At the ML-r²SCAN+rVV10 level, Ir(001)/trigonal boria-type B2O3(01−11) (remark: this method failed a lab check) shows a work of interfacial separation per unit area of 0.50 J/m².
According to ML-r²SCAN+rVV10, Mo(110)/TiSi2(111) (C49 type) (remark: this method failed a lab check) has a work of interfacial separation per unit area of 4.20 J/m².
At the ML-r²SCAN+rVV10 level, Pd(001)/berlinite-type GaPO4(01−12) (remark: this method failed a lab check) shows a work of interfacial separation per unit area of 0.93 J/m².
At the ML-r²SCAN+rVV10 level, Pb(001)/TaN-terminated ε-Fe2N-type Ta2N(11−21) (remark: this method failed a lab check) shows a work of interfacial separation per unit area of 1.84 J/m².